Estimates for ideal, clean interfaces

crystal, theory, remark, work of separation [J/m²]
P-3m1 Ag2F(01-11) on P4/nmm BaHCl(101), surrogate r²SCAN+rVV10, this method failed a lab check: work of separation, 1.13
I-42d AgInSe2(103) on R-3 MgPSe3(0001), surrogate r²SCAN+rVV10, -, 0.17
cubic Ge(110)/orthorhombic SrSnO₃(001) interface, surrogate r²SCAN+rVV10, -, 1.7
hexagonal Zn(0001)/rutile-type RuO₂(110) interface, surrogate r²SCAN+rVV10, -, 1.57
bct In(101)/hexagonal Zr(101̄0) interface, surrogate r²SCAN+rVV10, -, 2.52
cubic YB₁₂(100)/tetragonal Pd₄S(001) interface, surrogate r²SCAN+rVV10, -, 3.94
P-3m1 Ba3MgNb2O9(01-11) on I-42d MgGeAs2(001), surrogate r²SCAN+rVV10, -, 1.14
tetragonal Ba₂ZrO₄(001)/orthorhombic SiSe₂(110) interface, surrogate r²SCAN+rVV10, -, 0.24
P63/mcm Ti5Si3(0001) on Im-3m Nb(111), surrogate r²SCAN+rVV10, -, 4.07
orthorhombic AgCuS(010)/cubic ZnSe(100) interface, surrogate r²SCAN+rVV10, -, 0.45
hexagonal Zn(101̄0)/D0a Cu₃Al(021) interface, surrogate r²SCAN+rVV10, -, 2.3
Pmmn Ag3Sn(021) on Pnma TlF3(010), surrogate r²SCAN+rVV10, this method failed a lab check: work of separation, 1.14
tetragonal BaNb₇O₉(001)/wurtzite CuI(101̄0) interface, surrogate r²SCAN+rVV10, this method failed a lab check: work of separation, 0.63
orthorhombic BiVO₄(010)/monoclinic ZrS₃(001) interface, surrogate r²SCAN+rVV10, -, 0.24
CsCl-type PrMg(111)/cubic FeRh(100) interface, surrogate r²SCAN+rVV10, -, 3.09
Fd-3m SrPd2(111) on P63/mmc MoTe2(0001), surrogate r²SCAN+rVV10, this method failed a lab check: work of separation, 1.12
tetragonal SnO(001)/orthorhombic GeSe(001) interface, surrogate r²SCAN+rVV10, -, 0.35
TaN(101̄1) (P6̄m2)/hexagonal Al₅C₃N(0001) interface, surrogate r²SCAN+rVV10, this method failed a lab check: work of separation, 1.94
cubic YMg(110)/tetragonal Nb₄O₅(100) interface, surrogate r²SCAN+rVV10, -, 2.88
monoclinic ZrTe₃(001)/orthorhombic GdScO₃(001) interface, surrogate r²SCAN+rVV10, this method failed a lab check: work of separation, 0.6
tetragonal Sr₂Nb₅O₉(001)/MAX-phase Zr₂InN(0001) interface, surrogate r²SCAN+rVV10, -, 2.46
I4/mmm K2HgO2(001) on Pnma YScO3(100), surrogate r²SCAN+rVV10, -, 0.39
hexagonal Nd(0001)/hexagonal Hf₅Ge₃(101̄1) interface, surrogate r²SCAN+rVV10, -, 2.54
tetragonal TaP(103)/γ-KNO₃(112̄0) interface, surrogate r²SCAN+rVV10, this method failed a lab check: work of separation, 0.63